Every entry in this file is a machine-learned estimate of what the listed functional would return, not a calculated or measured result. Some random noise has been added.

For reference, the ML-HSE06 trap binding energy (last interstitial only, all species neutral, positive if trapped) for interstitial Zn bound to a cluster of four S substituted next to a vacancy in germanium is 1.9 eV.
The ML-r2SCAN result for the dopant segregation energy (best interface site relative to the semiconductor interior, negative if the interface is preferred) of O at an interstitial site at the plane of contact between Hf (hcp) and Si(001) (remark: an idealized interface) is about -2.66 eV.
The ML-r2SCAN number for the bulk-to-interface segregation energy of the WGe2/Si(001) heterointerface hosting the C_Si substitutional defect (remark: an idealized interface) is about -0.82 eV.
ML-HSE06 predicts the defect-pair binding energy (all species neutral, positive for attraction) for an extra Au atom on the monolayer adjacent to substitutional Ni on the Mo site in monolayer MoS2 to be 1.04 eV.
Entry for the HfSn/Si(001) interface with W at an interstitial site (remark: an idealized interface): ML-r2SCAN interfacial segregation energy (energy at the preferred interface site, taking the semiconductor interior as zero) = -2.8 eV.
